* (001) AgLiF₅ surface (No. 2), from the bulk band edges: ML-hybrid DFT (HSE06) ionisation energy 10.18 eV
* (100) SiPo₂ surface (No. 14), from the bulk band edges: ML-DFT (r2SCAN) ionisation energy 4.71 eV
* (010) ordered Sn₀.₅Ge₀.₅O₂ surface (No. 63), from the bulk band edges: ML-DFT (r2SCAN) ionisation energy 8.95 eV
* BiAlO3 (Pnma), (010) surface, from the bulk band edges: ML-hybrid DFT (HSE06) ionisation energy 5.34 eV
* (101) SrBeSe₂ surface (No. 122), from the bulk band edges: ML-hybrid DFT (HSE06) ionisation energy 4.99 eV
* SrCaSe2 (R-3m), (10-14) surface, from the bulk band edges: ML-DFT (r2SCAN) ionisation energy 4.81 eV
* Mn2SiO4 (Pnma), (801) surface, from the bulk band edges: ML-DFT (r2SCAN) ionisation energy 5.37 eV
* (010) RbCdHfF₇ surface (No. 63), from the bulk band edges: ML-DFT (r2SCAN) ionisation energy 7.38 eV
* (1-11) Ta₂WMo₂O₁₄ surface (No. 1), from the bulk band edges: ML-DFT (r2SCAN) ionisation energy 8.59 eV
* (0001) ordered ScSnSe₀.₃₇₅S₂.₆₂₅ surface (No. 146), from the bulk band edges: ML-hybrid DFT (HSE06) ionisation energy 5.93 eV
* RbBi3S5 (Pnma), (001) surface, from the bulk band edges: ML-hybrid DFT (HSE06) ionisation energy 5.73 eV
* Zn2(O2)F4 (Cm), (20-1) surface, from the bulk band edges: ML-hybrid DFT (HSE06) ionisation energy 8.80 eV
* CrO2I2 (P21/c), (001) surface, from the bulk band edges: ML-hybrid DFT (HSE06) ionisation energy 6.31 eV
* (001) MgScNb₂N₅ surface (No. 10), from the bulk band edges: ML-DFT (r2SCAN) ionisation energy 5.28 eV
* Ba2HfH4BrCl3 (P21), (010) surface, from the bulk band edges: ML-hybrid DFT (HSE06) ionisation energy 6.70 eV
* (001) CuMgTi₂O₆ surface (No. 2), from the bulk band edges: ML-r²SCAN+U ionisation energy 6.29 eV
* ScIn4Ga3O12 (Pc), (010) surface, from the bulk band edges: ML-DFT (r2SCAN) ionisation energy 7.31 eV
* (010) Ag₅VS₄F₂ surface (No. 38), from the bulk band edges: ML-DFT (r2SCAN) ionisation energy 5.93 eV
* (10-17) MgMnTe₂ surface (No. 166), from the bulk band edges: ML-hybrid DFT (HSE06) ionisation energy 5.06 eV
* (10-1) scandium oxide surface (No. 14), from the bulk band edges: ML-hybrid DFT (HSE06) ionisation energy 6.94 eV
* (01-12) K₃Cu₃As₂ surface (No. 166), from the bulk band edges: ML-hybrid DFT (HSE06) ionisation energy 2.78 eV
* (10-2) NH₄SbO₂ surface (No. 14), from the bulk band edges: ML-hybrid DFT (HSE06) ionisation energy 5.57 eV
* (10-11) CsLaFe(CN)₆ surface (No. 163), from the bulk band edges: ML-hybrid DFT (HSE06) ionisation energy 6.66 eV
* (110) K₁₀Nd₃CoCu₆O₁₄ surface (No. 36), from the bulk band edges: ML-r²SCAN+U (remark: 4f levels left out) ionisation energy 2.95 eV
* CO2 (P42/mnm), (100) surface, from the bulk band edges: ML-r²SCAN+rVV10 ionisation energy 9.34 eV
* (110) AgAl₃O₅ surface (No. 33), from the bulk band edges: ML-DFT (r2SCAN) ionisation energy 6.25 eV
* (012) Hf₃MoN₆ surface (No. 1), from the bulk band edges: ML-DFT (r2SCAN) ionisation energy 5.55 eV
* (210) cesium fluoride surface (No. 225), from the bulk band edges: ML-hybrid DFT (HSE06) ionisation energy 6.70 eV
* (101) Ba₁₃Al₆Sn₂As₁₆ surface (No. 15), from the bulk band edges: ML-r²SCAN+rVV10 ionisation energy 3.42 eV
* Ra2LuBiO6 (Fm-3m), (211) surface, from the bulk band edges: ML-hybrid DFT (HSE06) ionisation energy 6.00 eV
* (010) Fe₃Al₅O₁₂ surface (No. 12), from the bulk band edges: ML-hybrid DFT (HSE06) ionisation energy 7.44 eV
* (101) CI surface (No. 138), from the bulk band edges: ML-r²SCAN+rVV10 ionisation energy 5.67 eV